| Compound | Space group | Theory | Smallest principal plasma frequency [eV] |
|---|---|---|---|
| monoclinic AlV13Rh4S2 | C2/m | ML-r²SCAN | 1.54 |